Learned estimates of DFT results (not first-principles results).

the Hf₂Si(101) [I4/mcm]/MgO(100) [Fm-3m] interface, coincidence cell 2 was studied in ML-r2SCAN+rVV10 with HSE06 band edges (remark: this method failed a lab check), where its Schottky barrier Φn equals 2.26 eV. Within ML-r2SCAN+rVV10, amorphous Sb₂₉Ge₁₆Te₄₁Se₁₄ (remark: a learned potential made the glass) is found to have a density (d) of 5.60 g/cc. Within ML-r2SCAN+rVV10, amorphous 48PbO–30SiO₂–22ZrO₂ (mol%) (remark: a learned potential made the glass) is found to have a Young's modulus E of 48.5 GPa. Within ML-r2SCAN on a learned potential's paths, migration of the Se interstitial in Ni₅GaSe (space group P4/mmm, No. 123) (path: the easiest) is found to have a diffusion barrier of 1.15 eV. The (103) surface of Sc7MnCo14Pt2 (space group I-42m) was studied in ML-r²SCAN, where its work function φ equals 3.71 eV. SrZrTiSiO₇ (space group P2₁, No. 4) was studied in ML-r2SCAN+rVV10, where its E_f equals -3.45 eV per atom. The (110) face of Au₂GeMoO₆ (space group P-4, No. 81) was studied in ML-r²SCAN, where its work function φ equals 6.08 eV. Within ML-r²SCAN, Ho₄Al₃Ge (space group Pmm2, No. 25) is found to have a shear modulus of elasticity of 47.6 GPa. Within ML-HSE06 + SOC, an In₀.₆₂₅Al₀.₁₈₇₅Ga₀.₁₈₇₅As/In₀.₃₇₅Al₀.₆₂₅As₀.₅₆₂₅Sb₀.₄₃₇₅ heterostructure (substrate: InP(001)) (remark: this method failed a lab check) is found to have a valence band offset ΔEv (positive if lower in the second layer) of -0.31 eV. Ac₂ScMoO₆ (space group P2₁/c, No. 14) was studied in ML-r2SCAN+U and HSE06, where its high-frequency relative permittivity equals 4.78. Within ML-HSE06 + SOC, Al0.125Ga0.875As0.4375P0.5625/Zn0.375Mg0.625S on GaAs(110) (remark: this method failed a lab check) is found to have a conduction band offset ΔEc (positive if lower in the first layer) of 0.03 eV. Within ML-r2SCAN+rVV10, ZnSiPb2S4N6 (space group Fddd) is found to have an estimated electronic band gap of 1.97 eV. Within ML-r2SCAN+rVV10, CdSnI₆ (space group R3, No. 146) is found to have an average electron effective mass of 0.70 mₑ. Within ML-r2SCAN+rVV10, Hf2VTe2 (space group I4/mmm) is found to have a shear modulus of elasticity of 34.3 GPa. Within ML-r2SCAN+rVV10, NiNbTe (space group R3m, No. 160) is found to have a plasma energy of 2.01 eV. Within ML-r2SCAN+rVV10, amorphous In65Hf23Ge12 oxide (remark: a learned potential made the glass) is found to have an energy of formation ΔEf of -2.26 eV per atom. Within ML-r2SCAN+rVV10, amorphous Si₀.₅₂K₀.₄₈O₀.₂₇₄N₀.₆₇₁ (remark: a learned potential made the glass) is found to have an energy of formation ΔEf of -1.49 eV per atom. Ra and Na on each other's sites in Na2Ra2UO2S4 (space group P-1) (charge: 0) was studied in ML-r²SCAN, where its formation energy of a close antisite pair equals 0.93 eV. Within ML-r²SCAN, the (013) face of Ca₃Pt₂Al (space group Amm2, No. 38) is found to have a work function φ of 2.97 eV. a BN(0001) [P6₃/mmc]/ZrO₂(110) [P2₁/c] heterostructure was studied in ML-r2SCAN+rVV10 with HSE06 band edges, where its valence band offset ΔEv (positive if lower in the substrate) equals 0.29 eV. amorphous Ge23As16Te53Se8 was studied in ML-r2SCAN+rVV10 (remark: a learned potential made the glass), where its energy of formation ΔEf equals 0.05 eV per atom. Within ML-r2SCAN with hybrid band edges, a-TiO₁.₂₂N₀.₅₂/1L MoSe₂ (remark: a learned potential made the glass; this method failed a lab check) is found to have a conduction band offset (CBO, the insulator minus the semiconductor) of -0.01 eV. amorphous Ti0.7Hf0.3O2 on GaSb was studied in ML-r2SCAN with hybrid band edges (remark: a learned potential made the glass; this method failed a lab check), where its conduction band offset (CBO, the insulator minus the semiconductor) equals 1.03 eV. An Os substitutional on W in Ag₂WSe₄ (space group I-42m, No. 121) was studied in ML-r2SCAN+rVV10 with HSE06 band edges (remark: further charges may be stable), where its (1+/0) defect level above the top of the valence band equals 0.26 eV. Within ML-r2SCAN+rVV10, the (111) face of TiC₂O₃F₁₀ (space group P4/m, No. 83) is found to have an ionization potential of 9.79 eV. Within ML-r²SCAN, Na₂YInO₄ (space group P2/m, No. 10) is found to have an average electron effective mass of 0.39 mₑ. Within ML-r2SCAN+rVV10, the Cu₃Au(111)–Y-terminated YB₂(0001) (aluminium diboride structure) interface (remark: this method failed a lab check) is found to have a reversible work per unit area to separate the interface into two free surfaces of 3.16 J/m². The (301) surface of Pr12Ni6Pb (space group Im-3) was studied in ML-r²SCAN, where its surface energy γ equals 0.93 J/m². Sc₂Pd₈Si (space group Immm, No. 71) was studied in ML-r²SCAN, where its estimated electronic band gap equals 0.00 eV. Within ML-r2SCAN+rVV10, Li₃SbSe₄ (space group R3c, No. 161) is found to have a compression modulus of 24.3 GPa. Within ML-r²SCAN, a-SiO₂/(Gd,Zr)Ox/a-HfO₂ (Gd:Zr = 50:50 in the interlayer) (remark: a learned potential made the glass; this method failed a lab check; the HfO2 is largely crystalline) is found to have a threshold voltage shift ΔVth of -0.257 V. amorphous Hf46Pd44K10 oxide was studied in ML-r²SCAN (remark: a learned potential made the glass), where its static k value equals 16.1.